A fitted model's guesses for real and hypothetical materials

compound & symmetry & functional & estimated band gap E_g [eV] \\
\hline
Si2Ta3Zr & Cmmm & ML-DFT-r2SCAN & 0.00 \\